Estimated by a model fitted to DFT

When the Mn–Sb complex (Mn_i–Sb_Sn) in cassiterite (SnO2) is calculated with ML-estimated HSE (remark: shallow levels aren't counted), the triple donor level (+3/+2) above E_v is 1.69 eV.
When Fe on Ga's site next to Mo on Ga's site in beta-Ga2O3 in C2/m is calculated with ML-HSE (remark: shallow levels aren't counted), the double donor level (+2/+1) above E_v is 2.14 eV.
We ran ML-estimated HSE on the Cl–N complex (Cl_i–N_O) in bixbyite In2O3 and found that its pair binding energy (positive means attraction) for (N_O-Cl_i)••• formed from N_O•• + Cl_i• is -0.25 eV.
When the Ga–O complex (Ga_i–O_N) in wurtzite GaN in #186 is calculated with ML-predicted HSE, the pair binding energy (positive means attraction) for (O_N-Ga_i)• formed from O_N• + Ga_i• + e⁻ is 0.4 eV.
When the Zn–Li complex (Zn_Al–Li_Al) in sapphire (Al2O3) is calculated with ML-predicted HSE, the pair binding energy (positive means attraction) for (Li_Al-Zn_Al)•• formed from Li_Al• + Zn_Al• is 0.11 eV.
When the N–Cd complex (N_O–Cd_Zn) in wurtzite ZnO is calculated with ML-estimated HSE, the pair binding energy (positive means attraction) for (Cd_Zn-N_O)′ formed from Cd_Zn× + N_O′ is 0.02 eV.
When interstitial Mn (Mn_i) diffusion in ZnSe in #216 (zinc-blende, q = 0) is calculated with ML-estimated HSE, the migration barrier is 0.47 eV.
We ran ML-predicted HSE on Sc on Hf's site next to Si on O's site in monoclinic HfO2 in P21/c and found that its pair binding energy (positive means attraction) for (Sc_Hf-Si_O)••••• formed from Sc_Hf′ + Si_O•••••• is 2.03 eV.
When the Ge–Cd complex (Ge_Si–Cd_Si) in quartz (SiO2) in #154 is calculated with surrogate HSE (remark: shallow levels aren't counted), the acceptor level (0/−1) above E_v is 1.86 eV.
We ran estimated HSE on the Se–Ba complex (Se_O–Ba_Mg) in B1 MgO and found that its pair binding energy (positive means attraction) for Fermi energy at the valence band edge is 0.46 eV.
When the Zr–C complex (Zr_Ga–C_As) in zinc-blende GaAs is calculated with estimated HSE, the pair binding energy (positive means attraction) for (C_As-Zr_Ga)× formed from C_As′ + Zr_Ga• is 0.49 eV.
We ran estimated HSE on the vacancy–Si complex (Vac_C–Si_C) in 4H-SiC and found that its pair binding energy (positive means attraction) for (Si_C-Vac_C)′′ formed from Si_C× + Vac_C′′ is 1.37 eV.